# Approximate values from a learned model

crystal	symmetry	system	method	remark	(0/+1) level relative to the valence band maximum [eV]
Gd10Lu3Sc3O24	R-3	interstitial H	ML-r²SCAN with HSE06 band edges	further charges may be stable	3.58